PtNi6O8 (Fm-3m, cubic); ML-r2SCAN+U; formation enthalpy -1.13 eV atom⁻¹
non-crystalline Ga–Al–Y–O (31.2 at.% Ga, 6.4 at.% Al, 2.4 at.% Y and 60 at.% O); ML-HSE06 (remark: a learned potential made the glass); predicted E_gap (incl. tail states) 4.31 eV
Zn4MnTe5 (I4, tetragonal), 300 K; ML-r2SCAN+rVV10; lattice thermal conductivity κ_pure of isotopically pure material 7.6 W/(m K)
FeHf4As6O24 (P-1, triclinic); ML-r2SCAN+U and HSE06; ε(0) 9.3
amorphous Ta69Zr24Si7 oxide; ML-r2SCAN with HSE06's shift (remark: a learned potential made the glass; this method failed a lab check); predicted Tauc gap 4.77 eV
SnO(001) (P4/nmm) covered by BaTiO3(110) (P4mm); ML-r2SCAN+rVV10 with HSE06 band edges; hole barrier from the film into the substrate -2.76 eV
LuKRb2Cl6 (Fm-3m, cubic); ML-HSE06; predicted electronic band gap 6.45 eV
(10-11)-oriented niobium oxynitride surface (P6_3mc, hexagonal), from the bulk band edges; ML-r2SCAN; ionization potential (IP) 6.45 eV
Co2MnSi(110) (Fm-3m) grown on CuGaO2(01-12) (R-3m), lattice match 2; ML-r2SCAN+rVV10 (remark: this method failed a lab check); ideal work of separation (W_sep) 1.58 J/m2
Hf2TeS6 (C2/m), Gd on Hf's site; ML-DD-RSH-CAM (remark: further charges may be stable; 4f levels left out); acceptor ionization energy (0/-) 0.01 eV
Fe23O25 (P-1), O migration by the vacancy mechanism, charge: 2, path: the easiest; ML-r2SCAN+rVV10 on a learned potential's paths; activation barrier for hopping 1.04 eV
YAg2NaBr6 (R3, rhombohedral); ML-r2SCAN+rVV10; formation enthalpy -1.35 eV atom⁻¹
(10-10)-oriented Co3FeYB surface (P6/mmm, hexagonal); ML-r2SCAN; work function Φ 3.81 eV
I-42d AgInS2(101) on P-4m2 Si3Ge(112) [diamond structure (110)]; ML-r2SCAN+rVV10 with HSE06 band edges; hole barrier from the film into the substrate -0.88 eV
Sr8O7 (Fm-3m); ML-r2SCAN+rVV10; incompressibility 83 GPa
tantala (Pnma, orthorhombic), 300 K; ML-r2SCAN; lattice thermal conductivity κ_pure of isotopically pure material 6.6 W/(m K)